Surrogate-model predictions

Q: What does ML-predicted r2SCAN+rVV10 give for P-62m Pd2Si(10-10) on Fm-3m KI(110) (remark: this method failed a lab check: work of separation)?
A: The work of separation is 0.6 J/m².

Q: What does ML-predicted r2SCAN+rVV10 give for a film of Nb3Si2 (100) on Ag2BaSnS4 (001) (remark: this method failed a lab check: work of separation)?
A: The work of separation is 2.56 J/m².

Task: estimate the ML-predicted r2SCAN+rVV10 result for a film of Ba4As2O (001) on cubic GeTe (100).
Answer: work of separation 0.86 J/m²

Task: estimate the ML-predicted r2SCAN+rVV10 result for a film of NaYS2 (0001) on BiCuS2 (100).
Answer: work of separation 0.7 J/m²

Q: What does ML-predicted r2SCAN+rVV10 give for a film of NbSb2 (20-1) on NbIr (100)?
A: The work of separation is 2.98 J/m².

Q: What does ML-predicted r2SCAN+rVV10 give for Fm-3m Li2Se(111) on F-43m CdS(111)A?
A: The work of separation is 0.8 J/m².

Q: What does ML-predicted r2SCAN+rVV10 give for a film of YPd3 (100) on BAs (100) (remark: this method failed a lab check: work of separation)?
A: The work of separation is 2.87 J/m².

Task: estimate the ML-predicted r2SCAN+rVV10 result for a film of MgAg (110) on ZnWO4 (110) (remark: this method failed a lab check: work of separation).
Answer: work of separation 1.51 J/m²

Q: What does ML-predicted r2SCAN+rVV10 give for a film of NiAl (110) on CoSi2 (110)?
A: The work of separation is 3.14 J/m².

Q: What does ML-predicted r2SCAN+rVV10 give for a film of LiCl (100) on Ca4Bi2O (001)?
A: The work of separation is 0.35 J/m².

Q: What does ML-predicted r2SCAN+rVV10 give for Ca(111) on Ta-ended TaB2(0001) (aluminium diboride structure) (remark: this method has passed no lab check, and failed one on pairs that react)?
A: The work of separation is 2.14 J/m².

Q: What does ML-predicted r2SCAN+rVV10 give for a film of Si (100) on BaMg2P2 (0001)?
A: The work of separation is 1.33 J/m².

Q: What does ML-predicted r2SCAN+rVV10 give for a film of Rh2P (100) on Al (110)?
A: The work of separation is 5.24 J/m².

Task: estimate the ML-predicted r2SCAN+rVV10 result for a film of CoPt (001) on YIr2 (111).
Answer: work of separation 3.86 J/m²

Task: estimate the ML-predicted r2SCAN+rVV10 result for Fm-3m Au(100) on R-3m GaGeTe(0001) (remark: this method failed a lab check: work of separation).
Answer: work of separation 0.7 J/m²

Task: estimate the ML-predicted r2SCAN+rVV10 result for a film of cubic TaN (100) on In2Si2O7 (010) (remark: this method failed a lab check: work of separation).
Answer: work of separation 2.56 J/m²

Q: What does ML-predicted r2SCAN+rVV10 give for a film of NbSb2 (20-1) on cubic GeTe (110) (remark: this method failed a lab check: work of separation)?
A: The work of separation is 0.56 J/m².

Q: What does ML-predicted r2SCAN+rVV10 give for a film of Al (111) on CuGaSe2 (103) (remark: this method failed a lab check: work of separation)?
A: The work of separation is 1.15 J/m².

Task: estimate the ML-predicted r2SCAN+rVV10 result for a film of LaOF (100) on AlF3 (10-14).
Answer: work of separation 0.84 J/m²

Task: estimate the ML-predicted r2SCAN+rVV10 result for Pm-3n Nb3Au(110) on Pm-3m CsPbBr3(110) (remark: this method failed a lab check: work of separation).
Answer: work of separation 1.64 J/m²

Task: estimate the ML-predicted r2SCAN+rVV10 result for a film of LaS (100) on B13C2 (0001).
Answer: work of separation 2.26 J/m²

Task: estimate the ML-predicted r2SCAN+rVV10 result for a film of SrHCl (001) on Ge (111).
Answer: work of separation 0.31 J/m²

Task: estimate the ML-predicted r2SCAN+rVV10 result for Pnma HfSi(110) on I4/mmm SrO2(001) (remark: this method failed a lab check: work of separation).
Answer: work of separation 3.25 J/m²

Task: estimate the ML-predicted r2SCAN+rVV10 result for a film of Zr (0001) on MnO2 (110) (remark: this method failed a lab check: work of separation).
Answer: work of separation 4.59 J/m²